In contrast, Pm2S3 has an ML-estimated band gap of 2.7 eV. In contrast, As0.1P0.9 has an ML-estimated band gap of 0.08 eV.